Estimated by a model fitted to DFT

θ-Al2O3, W on interstitial sites, q = +4 by ML-HSE06 => energy barrier for diffusion (excluding formation) 1.8 eV